| compound | theory | remark | average CN |
|---|---|---|---|
| amorphous Ba21Se57Bi22 | ML-r²SCAN+rVV10 | a learned potential made the glass | 4.1 |
| melt-quenched amorphous Si-C (42 at.% C, balance Si, density 2.513 g/cm³) | ML-r²SCAN+rVV10 | a learned potential made the glass; the potential biases the coordination | 3.8 |
| a-Ti₀.₅₃W₀.₄₄Fe₀.₀₃ | ML-r2SCAN | a learned potential made the glass | 12.7 |
| melt-quenched amorphous S₀.₄Ge₀.₃₃Se₀.₂₇ | ML-r²SCAN+rVV10 | a learned potential made the glass | 2.6 |
| melt-quenched amorphous Se₀.₆₆Sb₀.₂₂Fe₀.₁₂ | ML-r²SCAN+rVV10 | a learned potential made the glass | 2.9 |
| melt-quenched amorphous Te₀.₆Ge₀.₂₄As₀.₁₆ | ML-r²SCAN+rVV10 | a learned potential made the glass | 2.7 |
| melt-quenched amorphous C-B-Si (24 at.% B and 8 at.% Si, balance C, density 2.945 g/cm³) | ML-r²SCAN+rVV10 | a learned potential made the glass; the potential biases the coordination | 3.9 |
| melt-quenched amorphous S₀.₄₅Si₀.₃₇Se₀.₁₈ | ML-r²SCAN+rVV10 | a learned potential made the glass | 2.7 |
| melt-quenched amorphous Bi₀.₄₇S₀.₃₁Al₀.₂₂ | ML-r²SCAN+rVV10 | a learned potential made the glass | 4.5 |
| melt-quenched amorphous Ti₀.₃₁Se₀.₃Nb₀.₂₈Sb₀.₁₁ | ML-r²SCAN+rVV10 | a learned potential made the glass | 8.9 |
| melt-quenched amorphous Te₀.₇₈Hf₀.₂₂ | ML-r²SCAN+rVV10 | a learned potential made the glass | 3.6 |
| melt-quenched amorphous Se₀.₄₈As₀.₂₇Hf₀.₂₅ | ML-r²SCAN+rVV10 | a learned potential made the glass | 4.3 |